Estimates for ideal, clean interfaces

We ran ML-predicted r2SCAN+rVV10 on the SrCaSn(001) (Pnma)/Li<sub>2</sub>PdO<sub>2</sub>(011) (Immm) interface and found that its work of separation W<sub>sep</sub> is 0.78 J m⁻².
We ran ML-predicted r2SCAN+rVV10 on Im-3m Na(100) on Pm-3m Fe4N(100) and found that its work of separation W<sub>sep</sub> is 1.06 J m⁻².
We ran ML-predicted r2SCAN+rVV10 on the Co(10-10) (P6<sub>3</sub>/mmc)/MnPt(001) (P4/mmm) interface and found that its work of separation W<sub>sep</sub> is 4.26 J m⁻².
When the LaRh(010) (Cmcm)/GaN(100) (F-43m) interface is calculated with ML-predicted r2SCAN+rVV10 (remark: this method failed a lab check: work of separation), the work of separation W<sub>sep</sub> is 3.29 J m⁻².